We used a machine-learned model to estimate what the named method would give for every value below; these are not calculations or measurements. Some random noise has been added.

For the interface segregation energy for an interface between PdSi and Si(110) containing the Sb-on-Si substitution (remark: an idealized interface), the ML-r2SCAN value is -1.1 eV.
The short answer is that the ML-HSE06 total binding energy (energy released on assembling the neutral cluster from isolated neutral defects) for a monovacancy with two N and two Mg substituted in its first shell in Si is about 7.1 eV.
For the Ag_i defect sitting between the TaB2 film and the SiGe(110) surface (remark: an idealized interface), we find the ML-r2SCAN energy of segregation (dopant at the optimal interface site minus dopant in the semiconductor) to be -1.47 eV.
The ML-HSE06 number for the defect-defect binding energy of Se at a site normally held by Ge adjacent to substitutional Na on the Si site in SiGe (remark: all defects neutral) is 3.2 eV.
Modelling the defect in germanium made by adding C at an interstitial site to the Be3V complex with ML-HSE06, one finds that the interstitial binding energy (relative to the existing neutral cluster and a distant neutral interstitial, positive if bound) is about 4.3 eV.
Checked the ML-HSE06 pair binding energy (energy of the isolated neutral defects minus that of the neutral pair) for a complex of one Fe atom in an interstitial position and one Cu atom in an interstitial position at nearest-neighbour separation in zinc-blende InP and got 0.6 eV.
We report the ML-r2SCAN relaxed adhesion energy (work per area to split the interface, minimized over which surface keeps the impurity) for Cu(111)/anti-CdI2-type Ta2C(01-12) with 8.8e14 atoms/cm² of C between film and substrate (remark: not checked against measurements) as 1.9 J/m2.
The short answer is that the ML-HSE06 defect-defect binding energy for Mg substituting for Si paired with the As-on-Ge substitution at nearest-neighbour distance in SiGe (F-43m) (remark: all defects neutral) is 1.9 eV.
ML-r2SCAN predicts the relaxed separation work for Ni(111) on TaN-ended TaN(11-21) (ε-TaN structure) with 1.1e15 atoms/cm² of O between them (remark: not checked against measurements) to be about 0.9 J/m2.
For the first-neighbour pair formed by Sn occupying one Ge site and the N_O substitutional defect in quartz-type GeO2, ML-HSE06 gives the binding energy (cost of moving the two defects far apart, all species neutral) as about 0.1 eV.
For Sc at an interstitial site as a nearest neighbour of Cu at a site normally held by Si in SiGe, ordered as zinc blende (the real alloy is random) (remark: all defects neutral), ML-HSE06 gives the defect-pair binding energy as about 2.3 eV.
